Properties predicted by machine learning for possibly hypothetical materials.

The V$_\text{Be}$ defect in BeZn$_3$Te$_4$ (space group I$\bar{4}$2m, No. 121) was studied in ML-r2SCAN+rVV10 with HSE06 band edges (remark: further charges may be stable), where its (0/-1) acceptor level above the valence band equals 0.23 eV.

Within ML-DFT-HSE06, Cr on In's site in Zn2Cd3In5Sb5Te5 (space group P-1) (remark: further charges may be stable) is found to have a (0/-1) acceptor level above the valence band of 0.35 eV.

Si on B's site in KAlBN7 (space group C2) was studied in ML-DFT-HSE06 (remark: further charges may be stable), where its (0/-1) acceptor level above the valence band equals 2.86 eV.

Within ML-r2SCAN with HSE06 band edges, the Be$_\text{B}$ defect in SnNiCaGeB$_2$O$_9$ (space group P1, No. 1) (remark: further charges may be stable) is found to have a (0/-1) acceptor level above the valence band of 1.36 eV.

Within ML-r2SCAN+rVV10 with HSE06 band edges, Li on Ca's site in Ca2Al2Se5 (space group P-3m1) (remark: further charges may be stable) is found to have a (0/-1) acceptor level above the valence band of 0.57 eV.

Within ML-DD-RSH-CAM, the V$_\text{S}$ defect in SnAg$_2$Te$_2$S (space group Cmc2$_1$, No. 36) (remark: further charges may be stable) is found to have a (0/-1) acceptor level above the valence band of 0.47 eV.

The Pb$_\text{Tl}$ defect in Pr$_3$TlO$_6$ (space group Cmc2$_1$, No. 36) was studied in ML-DFT-HSE06 (remark: further charges may be stable; 4f levels left out), where its (0/-1) acceptor level above the valence band equals 2.40 eV.

Within ML-DD-RSH-CAM, the V$_\text{Pd}$ defect in UPdMgO$_6$ (space group P312, No. 149) (remark: further charges may be stable) is found to have a (0/-1) acceptor level above the valence band of 2.09 eV.

The N$_\text{Se}$ defect in InSe (space group R3m, No. 160) was studied in ML-r2SCAN+rVV10 with HSE06 band edges (remark: further charges may be stable), where its (0/-1) acceptor level above the valence band equals 0.26 eV.

Within ML-DFT-HSE06, the C$_\text{Sb}$ defect in Ga$_4$HgSb$_4$Te (space group R3m, No. 160) (remark: further charges may be stable) is found to have a (0/-1) acceptor level above the valence band of 0.02 eV.

The Cl$_\text{O}$ defect in TiSr$_2$O$_4$ (space group P2$_1$/c, No. 14) was studied in ML-r2SCAN with HSE06 band edges (remark: further charges may be stable), where its (0/-1) acceptor level above the valence band equals 5.19 eV.

Within ML-DFT-HSE06, Mn vacancy in RbNaCoMnSe3 (space group C2) (remark: further charges may be stable) is found to have a (0/-1) acceptor level above the valence band of 0.81 eV.